# Properties predicted by machine learning (not calculations)

[ML-DFT (r2SCAN)] Si4Mo3Al (space group Pmmm): enthalpy of formation = -0.34 eV atom⁻¹
[ML-r2SCAN+rVV10] tetragonal LaOBr(001)/cubic InP(110) stack, coincidence cell 2 (remark: this method failed a lab check): work of separation = 0.24 J m⁻²
[ML-r2SCAN+rVV10] monoclinic La₄AsSSe₂ (space group P2/m, No. 10): bulk modulus B0 = 77 GPa
[ML-DFT (r2SCAN)] a-SiO₂/(Pa,Be)Ox/a-HfO₂ (Pa:Be = 75:25 in the interlayer) (remark: a learned potential made the glass; this method failed a lab check; the HfO2 is largely crystalline): threshold voltage shift = -0.141 V
[ML-r2SCAN+U] monoclinic scandium orthotantalate (space group P2₁/c, No. 14) (remark: without LO-TO splitting): highest-frequency Γ mode without LO–TO splitting = 862 cm⁻¹
[ML-DD-RSH-CAM] orthorhombic Ca₅ZnNi₂SnN₆ (space group Pnma, No. 62), V(N) center (remark: further charges may be stable): donor level (+/0) above Ev = 1.41 eV
[ML-r2SCAN+rVV10] melt-quenched amorphous (SiO₂)₀.₇₂₆(K₂O)₀.₁₁₇(ZrO₂)₀.₁₅₆ (remark: a learned potential made the glass): ρ = 2.61 g/cc
[ML-DFT (r2SCAN)] a-SiO₂/(Ce,Nb)Ox/a-HfO₂ (Ce:Nb = 75:25 in the interlayer) (remark: a learned potential made the glass; this method failed a lab check; the HfO2 is largely crystalline): threshold voltage shift = -0.467 V
[ML-DD-RSH-CAM] rhombohedral SrCaSnO₄ (space group R3̄m, No. 166), Snᵢ center (remark: further charges may be stable): donor level (+/0) above Ev = 5.00 eV
[ML-HSE06 + SOC] InₓGa₁₋ₓP (x = 0.75)/Si interface on Si₀.₂₅Ge₀.₇₅(001) (remark: this method failed a lab check): conduction band lineup (Si measured from In₀.₇₅Ga₀.₂₅P) = -0.53 eV
[ML-DFT (r2SCAN)] tetragonal LaZn₄Sn₄Bi₂ (space group P4mm, No. 99): bulk modulus B0 = 53 GPa
[ML-DFT (r2SCAN)] In/amorphous Al₂O₃ (remark: a learned potential made the glass): rigid work of separation = 0.38 J m⁻²
[ML-r2SCAN+rVV10] Pm-3m VIr3(100) on P4/mmm FePt(101) (remark: this method failed a lab check): work of separation = 5.22 J m⁻²
[ML-r2SCAN+rVV10] Sb(0001) on an Al-ended 211 MAX-structured Ta₂AlC(0001) substrate (remark: this method failed a lab check): work of separation = 1.04 J m⁻²
[ML-r2SCAN+rVV10] orthorhombic Ag₂SnSeS₂ (space group Imm2, No. 44), (100)-oriented surface: ionization potential (IP) = 5.63 eV
[ML-r2SCAN with HSE06 band edges] ZnO(101̄0) covered by HfSi (remark: this method failed a lab check): Schottky barrier height for electrons = -0.25 eV
[ML-r2SCANh] triclinic cesium orthotitanate (space group P1̄, No. 2): enthalpy of formation = -2.19 eV atom⁻¹
[an ML model of a dielectric-dependent hybrid + SOC] β-AlₓIn₁₋ₓGaO₃ (x = 0.75)/β-Al₁.₂₅In₀.₂₅Ga₀.₅O₃ interface on β-Ga₂O₃(010) (remark: this method failed a lab check): conduction band lineup (β-Al₁.₂₅In₀.₂₅Ga₀.₅O₃ measured from β-Al₀.₇₅In₀.₂₅GaO₃) = 0.23 eV
[ML-r2SCAN+rVV10 with HSE06 band edges] film of cubic YZn(100) on orthorhombic YFeO₃(001) (remark: this method failed a lab check): Schottky barrier height for electrons = 0.91 eV
[ML-DFT (r2SCAN)] Ta3Fe5B2 (space group P4/mbm), (221) surface: specific surface energy = 3.31 J m⁻²
[ML-r2SCAN+rVV10] Sr2YScSe4 (space group P2/m): estimated band gap Eg = 0.00 eV
[ML-DFT (r2SCAN)] cubic Zn₂ScAsO₆ (space group Fm3̄m, No. 225), (011̄2)-oriented surface: specific surface energy = 0.94 J m⁻²
[ML-DFT (r2SCAN)] tetragonal AlV₂₀C₂N₅ (space group P4̄2m, No. 111): enthalpy of formation = -0.71 eV atom⁻¹
[ML-r2SCAN with HSE06 band edges] orthorhombic strontium hydroxide bromide (space group Pnma, No. 62), Hᵢ center, in the growth that favours it most (remark: further charges may be stable): defect formation energy E^f for a mid-gap Fermi level = 1.05 eV
[ML-r2SCAN+rVV10] orthorhombic Ta₇S₁₂ (space group Pnnm, No. 58), (120)-oriented surface: workfunction = 4.93 eV
[ML-DFT (r2SCAN)] tetragonal Ni₃ZrAu₂ (space group P4mm, No. 99): plasma frequency = 3.80 eV
[ML-r2SCAN with HSE06 band edges] CoGa3 on InGaAs2(001) (remark: this method failed a lab check): Schottky barrier height for electrons = -0.06 eV
[ML-r2SCAN+rVV10] orthorhombic GaGeBr (space group Cmcm, No. 63): hole effective mass mp* = 0.177 m₀
[ML-r2SCAN+U+rVV10] tetragonal ZnNbF₆ (space group P4₂/m, No. 84): bulk modulus B0 = 39.5 GPa
[ML-r2SCAN with hybrid band edges] amorphous Al₀.₇La₀.₃O₀.₉₁N₀.₃₉/single-layer WSe₂ insulator-semiconductor interface (remark: a learned potential made the glass; this method failed a lab check): conduction band offset (Al₀.₇La₀.₃O₀.₉₁N₀.₃₉ relative to WSe₂) = 2.01 eV
[ML-DFT (r2SCAN)] ZrOsSn2 (space group P21/m), (011) surface: workfunction = 4.23 eV
[ML-DFT (r2SCAN)] Mg2Sc3Ga4Ag3Sn3 (space group Pccm): plasma frequency = 3.95 eV